{"formula": "Pnma TiSi (001) on Pm-3m ScPt3 (111)", "xc": "ML-r²SCAN+rVV10", "remark": "this method failed a lab check", "work of separation [J m⁻²]": 3.7}